A fitted model's guesses for possibly hypothetical materials (not first-principles results)

ML-HSE06 on a learned potential's paths gives Pd migration by the vacancy mechanism in Pd3VN4 in Pmn21 (charge: 2, path: the easiest) a migration barrier E<sub>m</sub> of 1.09 eV.

ML-PBE0 predicts that La<sub>8</sub>SrRa<sub>3</sub>F<sub>32</sub> in No. 1 has an ε<sub>s</sub> of 13.0.

ML-r2SCAN meta-GGA predicts that ZrB<sub>2</sub> in No. 59 has an α<sub>V</sub>/3 at 300 K of 5.0 ×10⁻⁶ K⁻¹.

ML-r²SCANh predicts that TiB2O5 in Amm2 (remark: without LO-TO splitting) has a highest Γ-point phonon frequency of 1410 cm^-1.